Predictions of a model fitted to DFT for known or invented materials:

Within ML-r²SCAN+rVV10, Fm-3m Ag(111) on R-3m Ba2PCl(0001) (remark: this method failed a lab check) is found to have a work of separation of 0.5 J/m². Within ML-HSE06 on a learned potential's paths, Sr migration by the vacancy mechanism in SrSi2O5 in Pnma (charge: 2, path: the easiest) is found to have a migration barrier of 1.8 eV. Fluorine substituting for sulfur in AgGaSiS4 in I-4, tetragonal (in the growth that favours it most) was studied in ML-r²SCAN with HSE06 band edges (remark: further charges may be stable), where its formation energy with Fermi level in mid gap equals 1.5 eV. Within ML-r2SCAN meta-GGA, Ta6MoSb(001) in I4/mmm, tetragonal is found to have a work function of 4.2 eV.